Estimates for ideal, clean interfaces

According to ML-predicted r2SCAN+rVV10, cubic ScSb(100)/hexagonal Ru(10-11) has a W_sep of 2.99 J/m². At the ML-predicted r2SCAN+rVV10 level, W(110) [Pm-3n]/cubic HfC(100) shows a W_sep of 3.58 J/m².